# Approximate values from a learned model for real and hypothetical materials (not first-principles results)

We ran ML-r²SCAN+rVV10 with HSE06 band edges on Os (0001) on top of Al₂SiO₅ (001) and found that its Schottky barrier to the conduction band is 3.91 eV.

When a (011̄2) slab of rhombohedral barium lanthanum tungsten oxide Ba₆La₂W₃O₁₈ [R3̄m, #166] (from the bulk band edges) is calculated with ML-r2SCAN, the VBM depth below vacuum is 4.37 eV.

We ran ML-r2SCAN on monoclinic RbCrO₃Br [P2₁/c, #14] and found that its electronic contribution to the dielectric constant is 2.75.

We ran ML-r²SCAN+U on monoclinic nickel chromium vanadium oxide NiCr₂VO₆ [C2/c, #15] and found that its average electron effective mass is 7.7 mₑ.

We ran ML-r²SCAN+rVV10 on InSiAgSb2Se7 [P-1] and found that its average electron effective mass is 0.48 mₑ.

We ran ML-r2SCAN on a neutral missing As atom (v_As) in tetragonal NbSiAs [P4/nmm, #129] (As-rich) and found that its defect formation energy is 2.59 eV.

We ran ML-r2SCAN on magnesium silicon yttrium titanium oxynitride glass (Mg₀.₄₁Si₀.₃₇Y₀.₁₄Ti₀.₀₈O₀.₉₀₈N₀.₄₀₈) (remark: a learned potential made the glass) and found that its formation energy is -2.47 eV/atom.

We ran an ML model of a dielectric-dependent hybrid + SOC on a β-Al₀.₅In₀.₂₅Ga₁.₂₅O₃/β-Al₀.₇₅Ga₁.₂₅O₃ heterostructure, coherently strained to (001)-oriented β-Lu₂O₃ (remark: this method failed a lab check) and found that its valence band lineup (β-Al₀.₅In₀.₂₅Ga₁.₂₅O₃ measured from β-Al₀.₇₅Ga₁.₂₅O₃) is 0.11 eV.

We ran an ML model of the study of a defect (r²SCAN+rVV10, against HSE06's band edges, with one trapped carrier's self-interaction removed) on a Ti dopant on an Al site (Ti_Al) in monoclinic Al₂TeSe₂ [Cc, #9] (remark: further charges may be stable) and found that its defect formation energy at mid-gap under the most favorable growth conditions is 1.12 eV.

When amorphous Sn73Al23Cu4 oxide is calculated with ML-r²SCAN+rVV10 (remark: a learned potential made the glass), the tensile modulus is 137 GPa.

We ran ML-r²SCAN+U on triclinic cesium indium fluoride CsInF₄ [P1̄, #2] and found that its predicted energy band gap is 5.21 eV.

We ran ML-HSE06 + SOC on an In₀.₄₃₇₅Al₀.₅₆₂₅As₀.₈₇₅Sb₀.₁₂₅/In₀.₀₆₂₅Al₀.₉₃₇₅As heterostructure, coherently strained to (001)-oriented InP (remark: this method failed a lab check) and found that its valence band lineup (In₀.₄₃₇₅Al₀.₅₆₂₅As₀.₈₇₅Sb₀.₁₂₅ measured from In₀.₀₆₂₅Al₀.₉₃₇₅As) is 0.25 eV.

We ran ML-r2SCAN on tetragonal Li₂Mg₃Sn₃Rh₄ intermetallic [P4/m, #83] and found that its predicted energy band gap is 0.00 eV.

We ran ML-HSE06 on amorphous Mg39As34Al27 oxide (remark: a learned potential made the glass) and found that its predicted E_g (with band tails) is 4.74 eV.

When dilute-limit Mo incorporation in face-centered cubic Au is calculated with ML-r2SCAN, the ΔH_sol (elemental solute reference) is 1.35 eV.

When a P4/mmm CoPt (001)/C2/c Cu₆Sn₅ (110) junction is calculated with ML-r²SCAN+rVV10 (remark: this method failed a lab check), the work of separation W_sep is 3.24 J/m^2.